| compound | theory | remark | estimated gap with tail states [eV] |
|---|---|---|---|
| Si₀.₄₉Y₀.₃₅Ta₀.₁₆O₁.₀₇N₀.₅₅ glass | ML-HSE06 | a learned potential made the glass | 3.87 |